Formula  Space group  Case  Functional  Remark  Result
La-Zn compound La₃Zn₈  Immm, No. 71  (010) facet  ML-r2SCAN meta-GGA  -  vacuum work function 3.5 eV
Na₂CsPuF₈ (sodium cesium plutonium fluoride)  Pmmm, No. 47  -  ML-r2SCAN meta-GGA  -  conduction-band effective mass 17 m_e
LaAgOS(101) surface  P4/nmm, No. 129  from the bulk band edges  ML-HSE06 hybrid DFT  -  ionization potential (IP) 5.0 eV
InAlP (In content 68.75%)/InGaP (In content 12.5%) heterojunction, pseudomorphic on GaP(001)  -  -  ML-HSE06+SOC  this method failed a lab check  electron barrier from In₀.₆₈₇₅Al₀.₃₁₂₅P into In₀.₁₂₅Ga₀.₈₇₅P 0.3 eV
crystalline MoC on amorphous HfSiO4  -  -  ML-r2SCAN meta-GGA  a learned potential made the glass; this method failed a lab check  effective workfunction Φ_eff 4.5 eV
ZnFe₂Br₄ (zinc iron bromide)  Imma, No. 74  Va_Br defect  ML-r2SCAN with HSE06 band edges  further charges may be stable  (+/0) charge transition level above the VBM 1.3 eV
amorphous La0.5Sm0.5O1.09N0.27 on GaN  -  -  ML-r2SCAN with hybrid band edges  a learned potential made the glass; this method failed a lab check; 4f levels left out  conduction-edge offset (La₀.₅Sm₀.₅O₁.₀₉N₀.₂₇ relative to GaN) 0.9 eV
TlMnVCl₆ (thallium manganese vanadium chloride)  C2, No. 5  -  ML-r2SCAN+U+rVV10  -  estimated Eg 1.1 eV
amorphous H42B26N21C11 at 1.959 g/cm³  -  -  ML-r2SCAN meta-GGA  a learned potential made the glass  DC dielectric constant 5.5
P6/mmm HfB2(11-20) on P63/mmc Mg(0001)  -  -  ML-r2SCAN+rVV10  this method failed a lab check  interfacial work of separation 2.7 J/m2
monolayer ZrS2 on PdTe2  -  -  ML-r2SCAN+rVV10  -  unrelaxed W_sep 0.3 J/m2
amorphous Al47Ga34La19 oxide  -  -  an ML model of a learned potential  -  mass density 4.2 g cm⁻³
amorphous S₀.₇₂Ta₀.₂₃Ge₀.₀₅  -  -  ML-r2SCAN+rVV10  a learned potential made the glass  mass density 4.9 g cm⁻³
YVO₄ (yttrium vanadium oxide)  Cmcm, No. 63  (041) facet, from the bulk band edges  ML-HSE06 hybrid DFT  -  ionization potential (IP) 8.7 eV
HgZnTe₂ (mercury zinc telluride)  P4̄m2, No. 115  Te_Hg defect  ML-DD-RSH-CAM  further charges may be stable  (+/0) charge transition level above the VBM 0.3 eV
YMnInBr₆ (yttrium manganese indium bromide)  P3̄1c, No. 163  -  ML-r2SCAN+U+rVV10  -  conduction-band effective mass 2.1 m_e
a-SiO₂/(P,Ta)Ox/a-HfO₂ (P:Ta = 50:50 in the interlayer)  -  -  ML-r2SCAN meta-GGA  a learned potential made the glass; this method failed a lab check; the HfO2 is largely crystalline  Vth change -0.42 V
CoSn₂ on top of InGaP₂(110)  -  -  ML-r2SCAN meta-GGA  -  interfacial energy per unit area (γ_int) 0.7 J/m2
Sr₇W₆O₂₁ (strontium tungsten oxide)  R3̄, No. 148  W and Sr on each other's sites, charge: 0  ML-r2SCAN meta-GGA  -  antisite pair formation energy (nearby sites) 4.9 eV
Rb₂MoSe₄ (rubidium molybdenum selenide)  Pnma, No. 62  -  ML-r2SCAN+rVV10  -  hole effective mass 1.2 m_e
Cs₂SrGeO₄  P2₁/m, No. 11  neutral Va_O defect, O-rich  ML-r2SCAN meta-GGA  -  E_f 4.1 eV
Hf(101̄0) contact to monolayer PtTe₂  -  -  ML-r2SCAN+rVV10  -  unrelaxed W_sep 3.0 J/m2
Na(110) in contact with spinel-structured ZnAl₂O₄(001)  -  -  ML-r2SCAN+rVV10  this method failed a lab check  interfacial work of separation 0.6 J/m2
Ru₂B₃ on top of 4H-SiC(0001)  -  -  ML-r2SCAN meta-GGA  -  interfacial energy per unit area (γ_int) 1.2 J/m2